Task: estimate the ML-r²SCAN result for Ba3La2Sb4 (R3).
Answer: shear modulus 19 GPa